Zn4InAgSe6 (room temperature) — ML-estimated band gap: 1.70 eV